Estimates, from a fitted model

The ML-estimated E_g shown by Tl2P13 (thallium phosphide) is 1.05 eV.